Surrogate-model predictions

palladium (110) [Fm-3m] on an yttrium fluorosulfide (10-10) [P6_3/mmc] substrate | ML-estimated r²SCAN+rVV10 (remark: this method failed a lab check: work of separation) | work of separation 1.56 J/m²